cubic BHf2Rh6 in Fm-3m, No. 225 by ML-r2SCAN meta-GGA (remark: without LO-TO splitting) -> highest zone-center phonon 554 cm-1
rhombohedral As2Ba2O8Sr in R-3m, No. 166 by ML-r2SCAN meta-GGA (remark: without LO-TO splitting) -> highest zone-center phonon 848 cm-1
monoclinic magnesium metaborate (MgB2O4) in C2/c, No. 15 by ML-DFT-LDA (remark: without LO-TO splitting) -> highest zone-center phonon 1164 cm-1
trigonal AsHgP in P3m1, No. 156 by ML-r2SCAN+rVV10 (remark: without LO-TO splitting) -> highest zone-center phonon 435 cm-1